Output of a DFT surrogate for known or invented materials

Calculations on a-La<sub>16.2</sub>Te<sub>11.7</sub>Sc<sub>9.8</sub>O<sub>62.3</sub> with ML-r2SCAN (remark: a learned potential made the glass) yield a formation energy per atom (ΔE<sub>f</sub>) of -2.79 eV atom⁻¹. With ML-r2SCAN, we obtain for a-La<sub>17.1</sub>Mg<sub>13.9</sub>Si<sub>9.8</sub>O<sub>59.2</sub> (remark: a learned potential made the glass) a formation energy per atom (ΔE<sub>f</sub>) of -3.30 eV atom⁻¹. With ML-r2SCAN+D3, we obtain for amorphous gallium-tellurium-sulfur (34 at.% Ga, 43 at.% Te and 23 at.% S) (remark: a learned potential made the glass) a formation energy per atom (ΔE<sub>f</sub>) of -0.35 eV atom⁻¹. Calculations on a-Al<sub>27.6</sub>La<sub>12.1</sub>Ti<sub>3.5</sub>O<sub>37.5</sub>N<sub>19.3</sub> with ML-r2SCAN (remark: a learned potential made the glass) yield a formation energy per atom (ΔE<sub>f</sub>) of -2.60 eV atom⁻¹. With ML-r2SCAN+D3, we obtain for amorphous scandium-germanium-arsenic-tellurium (3 at.% Sc, 4 at.% Ge, 3 at.% As and 90 at.% Te) (remark: a learned potential made the glass) a formation energy per atom (ΔE<sub>f</sub>) of 0.08 eV atom⁻¹. Calculations on amorphous Mg75As25 oxynitride with 6% N with ML-r2SCAN (remark: a learned potential made the glass) yield a formation energy per atom (ΔE<sub>f</sub>) of -2.52 eV atom⁻¹. With ML-r2SCAN, we obtain for a-Si<sub>27.1</sub>Y<sub>5.8</sub>Ti<sub>1.4</sub>O<sub>65.7</sub> (remark: a learned potential made the glass) a formation energy per atom (ΔE<sub>f</sub>) of -3.06 eV atom⁻¹. Calculations on amorphous Sc96Sr4 oxide with ML-r2SCAN (remark: a learned potential made the glass) yield a formation energy per atom (ΔE<sub>f</sub>) of -3.43 eV atom⁻¹. Calculations on amorphous gallium-antimony-tellurium-selenium (7 at.% Ga, 17 at.% Sb, 22 at.% Te and 54 at.% Se) with ML-r2SCAN+D3 (remark: a learned potential made the glass) yield a formation energy per atom (ΔE<sub>f</sub>) of -0.13 eV atom⁻¹. Calculations on amorphous germanium-antimony-tellurium (23 at.% Ge, 25 at.% Sb and 52 at.% Te) with ML-r2SCAN+D3 (remark: a learned potential made the glass) yield a formation energy per atom (ΔE<sub>f</sub>) of 0.03 eV atom⁻¹. With ML-r2SCAN, we obtain for amorphous Al66Si30Y4 oxide (remark: a learned potential made the glass) a formation energy per atom (ΔE<sub>f</sub>) of -3.08 eV atom⁻¹. Calculations on amorphous Ge30Si30Se27Te13 with ML-r2SCAN+D3 (remark: a learned potential made the glass) yield a formation energy per atom (ΔE<sub>f</sub>) of -0.05 eV atom⁻¹. Calculations on amorphous Ge37As18Si36Te9 with ML-r2SCAN+D3 (remark: a learned potential made the glass) yield a formation energy per atom (ΔE<sub>f</sub>) of -0.09 eV atom⁻¹. With ML-r2SCAN, we obtain for a-Si<sub>22.9</sub>Sr<sub>12.1</sub>Ti<sub>5.2</sub>O<sub>42.4</sub>N<sub>17.3</sub> (remark: a learned potential made the glass) a formation energy per atom (ΔE<sub>f</sub>) of -2.52 eV atom⁻¹. With ML-r2SCAN, we obtain for a-Si<sub>23.9</sub>Ta<sub>6.7</sub>La<sub>6.7</sub>O<sub>38.9</sub>N<sub>23.8</sub> (remark: a learned potential made the glass) a formation energy per atom (ΔE<sub>f</sub>) of -2.29 eV atom⁻¹. Calculations on amorphous Ge75Y25 oxynitride with 29% N with ML-r2SCAN (remark: a learned potential made the glass) yield a formation energy per atom (ΔE<sub>f</sub>) of -1.99 eV atom⁻¹. With ML-r2SCAN+D3, we obtain for amorphous Ge20As9Se71 (remark: a learned potential made the glass) a formation energy per atom (ΔE<sub>f</sub>) of -0.11 eV atom⁻¹. With ML-r2SCAN+D3, we obtain for amorphous Ge11Sb8Se81 (remark: a learned potential made the glass) a formation energy per atom (ΔE<sub>f</sub>) of -0.05 eV atom⁻¹. Calculations on a-Si<sub>18.9</sub>Sc<sub>8.2</sub>Al<sub>5.3</sub>Ti<sub>3.2</sub>O<sub>64.4</sub> with ML-r2SCAN (remark: a learned potential made the glass) yield a formation energy per atom (ΔE<sub>f</sub>) of -3.12 eV atom⁻¹. Calculations on a-Si<sub>23.5</sub>La<sub>12.6</sub>O<sub>60.1</sub>N<sub>3.8</sub> with ML-r2SCAN (remark: a learned potential made the glass) yield a formation energy per atom (ΔE<sub>f</sub>) of -3.09 eV atom⁻¹. Calculations on amorphous Sb14As16Se70 with ML-r2SCAN+D3 (remark: a learned potential made the glass) yield a formation energy per atom (ΔE<sub>f</sub>) of -0.04 eV atom⁻¹. Calculations on amorphous As17Se16Ga9S55Te3 with ML-r2SCAN+D3 (remark: a learned potential made the glass) yield a formation energy per atom (ΔE<sub>f</sub>) of -0.12 eV atom⁻¹. Calculations on amorphous Ge10Ga12Te70Se8 with ML-r2SCAN+D3 (remark: a learned potential made the glass) yield a formation energy per atom (ΔE<sub>f</sub>) of -0.06 eV atom⁻¹. With ML-r2SCAN+D3, we obtain for amorphous Ge21Si22As3Se35S19 (remark: a learned potential made the glass) a formation energy per atom (ΔE<sub>f</sub>) of -0.28 eV atom⁻¹.